crystal  space group  case  theory  remark  result
orthorhombic BSbTe3As2  #62  -  ML-DFT (PBEsol)  -  shear modulus 12.2 GPa
orthorhombic Cd3SeS2  #43  substitutional In on the Cd site (In_{Cd})  ML-r2SCAN+rVV10 with HSE06 band edges  further charges may be stable  (+1/0) charge transition level above the VBM 1.86 eV
AlSb0.1875As0.8125/ZnSe grown on InAs0.3125P0.6875(001)  -  -  ML-HSE06 + spin-orbit coupling  this method failed a lab check  CBO (second layer − the first layer) -0.25 eV
orthorhombic InMgAgSe3  #21  substitutional Si on the Mg site (Si_{Mg}), defect formation energy minimized over growth conditions  ML-r2SCAN+rVV10 with HSE06 band edges  further charges may be stable  formation energy for EF in the middle of the band gap 1.15 eV